Properties predicted by machine learning for real and hypothetical materials

When P-4m2 AlGaAs2(100) [zincblende (110)] on Cc Ga2Se3(010) is calculated with ML-r²SCAN+rVV10 (remark: this method failed a lab check), the work of interfacial separation is 1.37 J/m^2.
When cubic IrP$_{3}$(110) grown on cubic PbSe(100) is calculated with ML-r²SCAN+rVV10 (remark: this method failed a lab check), the work of interfacial separation is 1.05 J/m^2.
When tetragonal La$_{2}$O$_{2}$Te(101) grown on orthorhombic Rb$_{2}$Se$_{3}$(110) is calculated with ML-r²SCAN+rVV10 (remark: this method failed a lab check), the work of interfacial separation is 0.48 J/m^2.
We ran ML-r²SCAN+rVV10 on I4/mcm Nb5Si3(110) on Pm-3m Pd3Sn(110), fit 3 (remark: this method failed a lab check) and found that its work of interfacial separation is 4.41 J/m^2.
When cubic RuAl(100) grown on tetragonal BaO$_{2}$(001) is calculated with ML-r²SCAN+rVV10 (remark: this method failed a lab check), the work of interfacial separation is 3.95 J/m^2.
When P63/mmc Cd(0001) on R-3m RbHoSe2(10-14) is calculated with ML-r²SCAN+rVV10 (remark: this method failed a lab check), the work of interfacial separation is 0.51 J/m^2.
When hexagonal Ho(0001) grown on cubic BaSnO$_{3}$(100), coincidence cell 2 is calculated with ML-r²SCAN+rVV10 (remark: this method failed a lab check), the work of interfacial separation is 4.33 J/m^2.
When tetragonal ThOS(001) grown on cubic CdS(100) is calculated with ML-r²SCAN+rVV10 (remark: this method failed a lab check), the work of interfacial separation is 0.76 J/m^2.
When Fdd2 Sr3As4(110) on Fd-3m Si(100) is calculated with ML-r²SCAN+rVV10 (remark: this method failed a lab check), the work of interfacial separation is 1.36 J/m^2.
When tetragonal NiF$_{2}$(110) grown on cuprite Cu$_{2}$O(111) is calculated with ML-r²SCAN+rVV10 (remark: this method failed a lab check), the work of interfacial separation is 1.10 J/m^2.
When orthorhombic ZrGe$_{2}$(010) grown on rutile CoF$_{2}$(100) is calculated with ML-r²SCAN+rVV10 (remark: this method failed a lab check), the work of interfacial separation is 1.64 J/m^2.
When orthorhombic SnS(100) grown on delafossite PtCoO$_{2}$(01$\bar{1}$2) is calculated with ML-r²SCAN+rVV10 (remark: this method failed a lab check), the work of interfacial separation is 0.92 J/m^2.
When tetragonal AlGaAs$_{2}$(100) [zincblende (110)] grown on rhombohedral Al$_{2}$O$_{3}$(0001) is calculated with ML-r²SCAN+rVV10 (remark: this method failed a lab check), the work of interfacial separation is 0.96 J/m^2.
When rhombohedral YOF(0001) grown on hexagonal BeO(11$\bar{2}$0) is calculated with ML-r²SCAN+rVV10 (remark: this method failed a lab check), the work of interfacial separation is 0.77 J/m^2.
When P6/mmm NbB2(0001) on I4/mmm La2O2Te(103) is calculated with ML-r²SCAN+rVV10 (remark: this method failed a lab check), the work of interfacial separation is 1.81 J/m^2.
We ran ML-r²SCAN+rVV10 on bcc Ra(111) grown on monoclinic HfSe$_{3}$(001) (remark: this method failed a lab check) and found that its work of interfacial separation is 1.88 J/m^2.
When rock-salt PaN(110) grown on monoclinic Cu$_{2}$GeS$_{3}$(010) is calculated with ML-r²SCAN+rVV10 (remark: this method failed a lab check), the work of interfacial separation is 2.55 J/m^2.
When tetragonal Ta$_{3}$B$_{2}$(100) grown on orthorhombic Zn$_{2}$SnO$_{4}$(001) [spinel (100)] is calculated with ML-r²SCAN+rVV10 (remark: this method failed a lab check), the work of interfacial separation is 3.63 J/m^2.
We ran ML-r²SCAN+rVV10 on cubic GaAs(111)B grown on palmierite-type Ba$_{3}$P$_{2}$O$_{8}$(0001) (remark: this method failed a lab check) and found that its work of interfacial separation is 0.67 J/m^2.
When Cmcm Nb2B3(010) on Fm-3m Cu(110) is calculated with ML-r²SCAN+rVV10 (remark: this method failed a lab check), the work of interfacial separation is 3.75 J/m^2.
We ran ML-r²SCAN+rVV10 on tetragonal Sn(100) grown on tetragonal BaSrTi$_{2}$O$_{6}$(100) [perovskite (110)] (remark: this method failed a lab check) and found that its work of interfacial separation is 0.69 J/m^2.
When cubic KBr(100) grown on rhombohedral ZnPtF$_{6}$(12$\bar{3}$2) is calculated with ML-r²SCAN+rVV10 (remark: this method failed a lab check), the work of interfacial separation is 0.37 J/m^2.
When rhombohedral GeSb$_{2}$Te$_{4}$(0001) grown on ferroelectric orthorhombic HfO$_{2}$(100) is calculated with ML-r²SCAN+rVV10 (remark: this method failed a lab check), the work of interfacial separation is 0.34 J/m^2.
When tetragonal Cs$_{2}$HgO$_{2}$(001) grown on orthorhombic Bi$_{2}$O$_{2}$S(021) is calculated with ML-r²SCAN+rVV10 (remark: this method failed a lab check), the work of interfacial separation is 0.42 J/m^2.